A fitted model's guesses for materials that may not exist.

Within ML-r2SCAN meta-GGA, BaCuMg2In4 in #166 is found to have a sunlight absorbed by an opaque piece of 29.8 %.
Within ML-r2SCAN meta-GGA, SrCaAl16Co8 in #59 is found to have a sunlight absorbed by an opaque piece of 45.5 %.
Mg2PdAu2 in C2/m was studied in ML-r2SCAN meta-GGA, where its sunlight absorbed by an opaque piece equals 24.9 %.
Within ML-r2SCAN meta-GGA, Sc4RhAl12 in #229 is found to have a sunlight absorbed by an opaque piece of 39.5 %.
Within ML-r2SCAN+U, MnSbF2 in #166 is found to have a sunlight absorbed by an opaque piece of 39.0 %.
Within ML-r2SCAN meta-GGA, Mg8Zn2Ge in #12 is found to have a sunlight absorbed by an opaque piece of 24.8 %.
Mg3Sb2Ir3 in #193 was studied in ML-r2SCAN+rVV10, where its sunlight absorbed by an opaque piece equals 46.0 %.
TaCu6Pt in #123 was studied in ML-r2SCAN meta-GGA, where its sunlight absorbed by an opaque piece equals 38.9 %.
Within ML-r2SCAN meta-GGA, Cd4WIn in P4/mmm is found to have a sunlight absorbed by an opaque piece of 33.6 %.
VMo in Cmmm was studied in ML-r2SCAN meta-GGA, where its sunlight absorbed by an opaque piece equals 32.7 %.
Within ML-r2SCAN meta-GGA, Mo2Al in #164 is found to have a sunlight absorbed by an opaque piece of 43.6 %.
Within ML-r2SCAN meta-GGA, Ca3PRu3Sn2 in #189 is found to have a sunlight absorbed by an opaque piece of 47.7 %.
CaS2Ga4 in #71 was studied in ML-r2SCAN meta-GGA, where its sunlight absorbed by an opaque piece equals 51.0 %.
Within ML-r2SCAN meta-GGA, MgTi4Cr2Hg2Rh2 in #36 is found to have a sunlight absorbed by an opaque piece of 41.8 %.
Within ML-r2SCAN meta-GGA, NbZn2Ga2CoB3 in #109 is found to have a sunlight absorbed by an opaque piece of 47.1 %.
Within ML-r2SCAN meta-GGA, Tm3V3Ge2Mo3Ir in #155 is found to have a sunlight absorbed by an opaque piece of 41.1 %.